{"compound": "H9 K1 Na1 Re1", "space_group": "Pnma", "method": "ML-r2SCAN meta-GGA", "total (electronic + ionic) dielectric constant": 6.9}
{"compound": "Hf1 S11 Te1 Th1 Zr2", "space_group": "Pm", "method": "ML-r²SCAN+rVV10 and HSE06", "total (electronic + ionic) dielectric constant": 12.7}
{"compound": "MnSc2SO8", "space_group": "Cmmm", "method": "ML-r²SCAN+U and HSE06", "total (electronic + ionic) dielectric constant": 21.1}
{"compound": "Ca1 K18 Mg2 O12", "space_group": "R3̄c", "method": "ML-r2SCAN meta-GGA", "total (electronic + ionic) dielectric constant": 8.6}
{"compound": "Au1 O8 Rb1 Se2", "space_group": "C2/m", "method": "ML-r2SCAN meta-GGA", "total (electronic + ionic) dielectric constant": 6.8}
{"compound": "Dy1 Mg1 O1 P1", "space_group": "R3̄m", "method": "ML-r2SCAN meta-GGA", "total (electronic + ionic) dielectric constant": 16.1}
{"compound": "Ba2IrTaO6", "space_group": "C2/m", "method": "ML-r2SCAN meta-GGA", "total (electronic + ionic) dielectric constant": 20.4}
{"compound": "La1 O7 U2", "space_group": "P2₁/m", "method": "ML-r²SCAN+U", "total (electronic + ionic) dielectric constant": 24.8}
{"compound": "Mg1 O7 Pd2 Sr2", "space_group": "P4̄2₁m", "method": "ML-r2SCAN meta-GGA", "total (electronic + ionic) dielectric constant": 13.7}
{"compound": "C₄H₃O₂N₂I", "space_group": "P2₁", "method": "ML-r2SCAN meta-GGA", "total (electronic + ionic) dielectric constant": 4.83}
{"compound": "sodium dimolybdate (Na₂Mo₂O₇)", "space_group": "Pnma", "method": "ML-r2SCAN meta-GGA", "total (electronic + ionic) dielectric constant": 10.2}
{"compound": "Ca1 Cd2 N2", "space_group": "I4/mcm", "method": "ML-r2SCAN meta-GGA", "total (electronic + ionic) dielectric constant": 31.7}
{"compound": "Mg3BeO4", "space_group": "Pmn21", "method": "ML-r2SCAN meta-GGA", "total (electronic + ionic) dielectric constant": 6.51}
{"compound": "Ca1 Co2 F8", "space_group": "I422", "method": "ML-r2SCAN meta-GGA", "total (electronic + ionic) dielectric constant": 7.2}
{"compound": "Li4Al2Ti5Nb4O25", "space_group": "P1", "method": "ML-r2SCAN meta-GGA", "total (electronic + ionic) dielectric constant": 32.6}
{"compound": "La1 O2", "space_group": "Fm3̄m", "method": "ML-r2SCAN meta-GGA", "total (electronic + ionic) dielectric constant": 17.2}